Learned estimates of DFT results for known or invented materials:

Compound & Space group & System & Functional & Remark & Result \\
\hline
Rh$_3$Ni$_5$ & I$\bar{4}$m2 & - & ML-r²SCAN & - & shear modulus G 103 GPa \\
Si(111) with a Ca$_2$In overlayer, with Pt segregation & - & - & ML-r²SCAN with HSE06 band edges & this method failed a lab check & n-type SBH 0.6 eV \\
cubic ZnSe(100) on a zircon-type HfSiO$_4$(101) substrate, coincidence cell 2 & - & - & ML-r²SCAN+rVV10 & this method failed a lab check & W$_{sep}$ 1.0 J/m2 \\
Nowotny chimney-ladder Rh$_{17}$Ge$_{22}$ (001) & - & - & ML-GGA-PBEsol & - & surface energy γ 1.4 J/m2 \\
SrAgB$_3$S$_6$ & Cc & - & ML-r²SCAN & - & average electron effective mass 2.4 m_0 \\
Nb$_3$V$_2$Te$_4$ & C2/m & - & ML-r²SCAN & - & shear modulus G 37 GPa \\
VZnF$_7$ & Imma & - & ML-r²SCAN & - & shear modulus G 13 GPa \\
amorphous germanium-tellurium-selenium (21 at.% Ge, 6 at.% Te and 73 at.% Se) & - & - & ML-r²SCAN+rVV10 & a learned potential made the glass & dens. 4.3 g/cm^3 \\
CuC$_5$ (10$\bar{1}$1) & R$\bar{3}$m & - & ML-r²SCAN & - & vacuum work function 5.1 eV \\
TiRu$_3$B$_2$ (20$\bar{2}$1) & P6/mmm & - & ML-r²SCAN & - & vacuum work function 4.6 eV \\
ordered Mg$_{0.5}$Cd$_{0.5}$Sc$_3$AsSe$_4$ & P$\bar{1}$ & - & ML-r²SCAN+rVV10 & - & ε(0) 25 \\
amorphous silicon-phosphorus-sulfur (12 at.% Si, 22 at.% P and 66 at.% S) & - & - & ML-r²SCAN & a learned potential made the glass & DC dielectric constant 5.8 \\
MgSe/Al$_x$Ga$_{1-x}$Sb (x = 0.1875), coherently strained to (001)-oriented Al$_{0.75}$Ga$_{0.25}$Sb & - & - & ML-HSE06 + SOC & this method failed a lab check & conduction band offset of Al$_{0.1875}$Ga$_{0.8125}$Sb with respect to MgSe -0.1 eV \\
double-layer PtC$_4$H$_2$O$_4$(H$_2$O)$_2$ & - & - & ML-r²SCAN+rVV10 & this method failed a lab check & work of separation W$_{sep}$ 0.36 J/m2 \\
trigonal AlPO$_4$(10$\bar{1}$0) on a pyroxene-type BiGaO$_3$(100) substrate & - & - & ML-r²SCAN+rVV10 & this method failed a lab check & W$_{sep}$ 1.0 J/m2 \\
AgMg(110) on MgWO$_4$(010) & - & - & ML-r²SCAN+rVV10 with HSE06 band edges & - & n-type SBH 0.5 eV \\
PbIF & P4/nmm & - & ML-r²SCAN+rVV10 & - & shear modulus G 15 GPa \\
La$_{12}$Mg$_8$InGa$_6$Cu$_5$ & I$\bar{4}$ & - & ML-r²SCAN & - & Drude plasma frequency 1.6 eV \\
ordered KGaGe$_{0.5}$Si$_{0.5}$ & P4mm & - & ML-r²SCAN & - & Drude plasma frequency 2.6 eV \\
Sr$_2$BiI & R$\bar{3}$m & vacancy-mediated I self-diffusion, ion charge: -1, path: the easiest & ML-HSE06 on a learned potential's paths & - & diffusion energy barrier 1.2 eV \\
ZrPS & Immm & - & ML-r²SCAN & - & shear modulus G 74 GPa \\
CsPd$_2$As & Pmmn & - & ML-r²SCAN+rVV10 & - & bulk modulus B$_0$ 39 GPa \\
amorphous Si$_{21.8}$Ba$_{8.7}$Al$_{4.8}$B$_{4.4}$O$_{48.9}$N$_{11.5}$ & - & - & ML-r²SCAN+rVV10 & a learned potential made the glass & per-atom formation energy -2.7 eV per atom \\
BiAuSO$_4$ & I$\bar{4}$ & - & ML-r²SCAN & - & m$_h$* 1.5 m_0 \\